Surrogate-model predictions

{"formula": "MnPd (110) (P4/mmm)/SrSn (111) (Cmcm) interface", "xc": "surrogate r2SCAN+rVV10", "work of separation [J/m²]": 1.9}
{"formula": "molybdenum digermanide (001) (Pnma)/aluminum fluoride (10-14) (R-3c) interface", "xc": "surrogate r2SCAN+rVV10", "remark": "this method failed a lab check: work of separation", "work of separation [J/m²]": 0.7}
{"formula": "dihafnium sulfide (0001) (P6₃/mmc)/MgMoN₂ (10-12) (P6₃/mmc) interface", "xc": "surrogate r2SCAN+rVV10", "remark": "this method failed a lab check: work of separation", "work of separation [J/m²]": 4.3}
{"formula": "aluminum (111)/zirconium disilicide (001) (C49 structure) stack", "xc": "surrogate r2SCAN+rVV10", "remark": "this method has passed no lab check, and failed one on pairs that react", "work of separation [J/m²]": 2.1}